Predictions of a model fitted to DFT for real and hypothetical materials (not calculations):

[ML-r²SCAN+rVV10] Mg8SbAsBr5Cl5 in C2/m, No. 12: hole mass = 0.89 m_e
[ML-r²SCAN+rVV10 with HSE06 band edges] β-YSF (10-10) contacted by cubic LaS (100) (remark: this method failed a lab check): electron barrier = 0.07 eV
[ML-r²SCAN+rVV10 with HSE06 band edges] Fm-3m NdS(100) on P63mc CuI(10-10) (remark: this method failed a lab check; 4f levels left out): electron barrier = 0.76 eV
[ML-r²SCAN+rVV10 with HSE06 band edges] Zn (0001) bonded to Sr-terminated SrHfO3 (101) (orthorhombic perovskite structure): electron barrier = 2.38 eV